# Neural-network predictions

According to ML-r2SCAN, a-SiAlTaON (26.5 at.% Si, 7.1 at.% Al, 3.7 at.% Ta, 42 at.% O and 20.7 at.% N) (remark: a learned potential made the glass) has an estimated E_gap (incl. tail states) of 2.76 eV. At the ML-HSE06 level, amorphous As35Al16Se35S14 (remark: a learned potential made the glass) shows an estimated energy gap excluding band tails of 2.23 eV. According to ML-r2SCAN, amorphous Mg55As33Ti8Ta4 oxide (remark: a learned potential made the glass) has an estimated E_gap (incl. tail states) of 3.51 eV. At the ML-HSE06 level, a-SiAlTiON (17.6 at.% Si, 16 at.% Al, 4.6 at.% Ti, 48.8 at.% O and 13 at.% N) (remark: a learned potential made the glass) shows an estimated E_gap (incl. tail states) of 3.40 eV.